These calculated values have been blurred a little, so none is exact

m-HfO2, Zr at a Hf site beside W on the Hf site; approximate HSE06; binding energy (positive if they attract) (W_Hf(0) + Zr_Hf(0) → W_Hf–Zr_Hf(0)) 0.29 eV
4H-SiC, B at a site normally held by Si directly beside B occupying one Si site; approximate HSE06; defect-pair binding energy for B_Si(0) + B_Si(0) → B_Si–B_Si(0) 0.67 eV
α-Al2O3, C_Al-Zn_Al complex; approximate HSE06; stabilization energy of the pair in C_Al(-1) + Zn_Al(-1) → C_Al–Zn_Al(-2) 0.02 eV
α-quartz SiO2, nearest-neighbor pair of substitutional phosphorus on the silicon sublattice and magnesium on the silicon site; approximate HSE06 (remark: the host may rearrange around Mg_Si–P_Si(+2); the host may rearrange around Mg_Si(+1); a lower state of Mg_Si(+1) may be missing); stabilization energy of the pair in Mg_Si(+1) + P_Si(+1) → Mg_Si–P_Si(+2) 0.32 eV